Estimates for ideal, clean interfaces

At the surrogate r²SCAN+rVV10 level, P-6m2 LiPd(10-10) on Cmcm ZrTe5(010) shows an interface separation energy of 1.4 J/m2.

According to surrogate r²SCAN+rVV10, orthorhombic Cr₃C₂(001)/L12 HfIr₃(100) has an interface separation energy of 6.36 J/m2.

According to surrogate r²SCAN+rVV10, hexagonal Ti₂GaC(0001)/fluorite-type HgF₂(110) (remark: this method failed a lab check: work of separation) has an interface separation energy of 6.39 J/m2.

According to surrogate r²SCAN+rVV10, C2/m CuAl(10-1) on Fd-3m Ge(100) (remark: this method failed a lab check: work of separation) has an interface separation energy of 2.41 J/m2.

According to surrogate r²SCAN+rVV10, P63/mmc Hf(0001) on I4/mcm Mo5Si3(101) has an interface separation energy of 4.47 J/m2.

According to surrogate r²SCAN+rVV10, Pm-3m CsBr(100) on R3m RbIO3(11-20) has an interface separation energy of 0.28 J/m2.

At the surrogate r²SCAN+rVV10 level, orthorhombic RuB₂(100)/orthorhombic Nb₂B₃(111) shows an interface separation energy of 3.66 J/m2.

According to surrogate r²SCAN+rVV10, CsCl-type NdZn(110)/hexagonal Ni₃N(112̄1) has an interface separation energy of 3.32 J/m2.

At the surrogate r²SCAN+rVV10 level, P-3m1 PtTe2(0001) on I4/mcm TiSb2(101) shows an interface separation energy of 0.73 J/m2.

According to surrogate r²SCAN+rVV10, L12 Ni₃Si(110)/body-centered tetragonal In(101) has an interface separation energy of 3.14 J/m2.

At the surrogate r²SCAN+rVV10 level, orthorhombic ZrSi(010)/cubic NaCl(110) (remark: this method failed a lab check: work of separation) shows an interface separation energy of 0.46 J/m2.

At the surrogate r²SCAN+rVV10 level, P63/mmc Tl(10-11) on Fm-3m CdO(100) (remark: this method failed a lab check: work of separation) shows an interface separation energy of 0.8 J/m2.

At the surrogate r²SCAN+rVV10 level, cubic CoCr₂O₄(100)/monoclinic Ba₂ZnO₃(001) shows an interface separation energy of 2.2 J/m2.

At the surrogate r²SCAN+rVV10 level, I4/mmm ZrAl3(001) on I4/mcm Pt3Ge(101) shows an interface separation energy of 4.14 J/m2.

According to surrogate r²SCAN+rVV10, bcc V(110)/ε-ZnO₂H₂(001) (remark: this method failed a lab check: work of separation) has an interface separation energy of 2.62 J/m2.

According to surrogate r²SCAN+rVV10, a Be(0001)/rutile-type RuO₂(110) stack (remark: this method has passed no lab check, and failed one on pairs that react) has a work of interfacial separation per unit area of 3.87 J/m2.

According to surrogate r²SCAN+rVV10, monoclinic TaSe₃(001)/CsCl-type SmRh(100) has an interface separation energy of 2.35 J/m2.

According to surrogate r²SCAN+rVV10, orthorhombic NiSi(001)/tetragonal Ir₃Si(001) has an interface separation energy of 4.44 J/m2.

According to surrogate r²SCAN+rVV10, orthorhombic ZrSi(111)/α-Al(111) has an interface separation energy of 2.13 J/m2.

According to surrogate r²SCAN+rVV10, cubic Co₂MnSi(111)/hexagonal Ti₂InN(0001) has an interface separation energy of 4.72 J/m2.

According to surrogate r²SCAN+rVV10, ZrSi2-type HfGe₂(010)/tetragonal Hf₅Te₄(110) has an interface separation energy of 1.68 J/m2.

At the surrogate r²SCAN+rVV10 level, R-3m AgScO2(01-12) on P42/mnm NiF2(110) shows an interface separation energy of 1.45 J/m2.

According to surrogate r²SCAN+rVV10, a Cd(0001)/O-terminated delafossite-type PtCoO₂(0001) stack (remark: this method has passed no lab check, and failed one on pairs that react) has a work of interfacial separation per unit area of 2.37 J/m2.

According to surrogate r²SCAN+rVV10, P4/mmm FeNi(001) on P-43m Cu3TaS4(100) (remark: this method failed a lab check: work of separation) has an interface separation energy of 1.73 J/m2.